Rough figures, taken from calculations and perturbed at random

Crystal	Space group	Case	Theory	Result
corundum (Al2O3)	-	Ge substituting for Al paired with a Zn atom occupying an Al site	approximate HSE06	binding energy (positive if they attract) (Ge_Al(+1) + Zn_Al(-1) → Ge_Al–Zn_Al(0)) 0.6 eV
wurtzite GaN	-	Cd on Ga's site next to Sc on Ga's site	approximate HSE06	ε(0/-1) above the valence band maximum 0.56 eV
rock-salt MgO	-	complex of F replacing an O atom and a H interstitial	approximate HSE06	binding energy for all-neutral constituents 4.05 eV
diamond cubic Si	Fd-3m	nearest-neighbour pair of In at a site normally held by Si and a single Si vacancy	approximate HSE06	binding energy (positive if they attract) (In_Si(-1) + v_Si(-1) → In_Si–v_Si(-2)) 1.51 eV